Rough figures, taken from calculations and perturbed at random

Crystal  Space group  System  Theory  Remark  Result
BN  P63/mmc  Si migration by the interstitial mechanism, hexagonal, charge 0, unpaired electrons: 2  approximate HSE06  -  long-range migration barrier (within the (0 0 1) plane) 0.14 eV
WC-type TaN  -  Al substituting Ta and migrating via a Ta vacancy  approximate r2SCAN  2 of the search's elastic bands or relaxations gave no result, which could hide a lower path  long-range migration barrier (within the (0 0 1) plane) 3.37 eV
Sc2O3  Ia-3  +1 state of interstitially diffusing Na, bixbyite  approximate HSE06  -  migration barrier (in all three dimensions) 1.4 eV
fcc Au  -  Au-site Zn with an adjacent Au vacancy  approximate r2SCAN  -  activation energy for migration (in all three dimensions) 1.08 eV
CaF2  -  O interstitial, q = 0, fluorite-type  approximate HSE06  -  kinetic barrier to long-range diffusion (in all three dimensions) 0.87 eV
zinc-blende ZnTe  -  Ti interstitial carrying total charge +1, unpaired electrons: 3  approximate HSE06  -  migration energy (in all three dimensions) 1.97 eV
SiGe, ordered as zinc blende (the real alloy is random)  -  P(i) in charge state +1  approximate r2SCAN  -  hopping barrier for long-range diffusion (in all three dimensions) 0.39 eV
TiO2  P42/mnm  +3 state of Mn_i, rutile, unpaired electrons: 4  approximate r2SCAN  -  migration enthalpy (along [0 0 1]) 0.29 eV
Al2O3  C2/m  interstitial Ta carrying total charge +5, θ-phase  approximate r2SCAN  r2SCAN's barrier changed by +0.77 eV from the smaller supercell to the larger, so it may not be converged in the cell's size; In r2SCAN a form with the displaced host atom further from the guest, or the host further rearranged, lies up to 0.3 eV below the lowest compact form; The r2SCAN search in 240 sites also met a path whose top is at only about 2.1 eV  energy barrier for diffusion (excluding formation) (along [0 1 0]) 2.31 eV
wurtzite GaN  -  Co(i) [+1], unpaired electrons: 2  approximate r2SCAN  -  activation energy for migration (within the (0 0 1) plane) 0.93 eV
MoS2  P63/mmc  interstitial Pt diffusion, bulk 2H, charge 0  approximate HSE06  r2SCAN's barrier changed by -0.10 eV from the smaller supercell to the larger, so it may not be converged in the cell's size  migration barrier (within the (0 0 1) plane) 0.65 eV